Surrogate-model predictions

According to ML-estimated r2SCAN+rVV10, Fm-3m ZrO2 (110)/Fm-3m NaI (110) has an ideal work of separation (W_sep) of 0.7 J/m^2.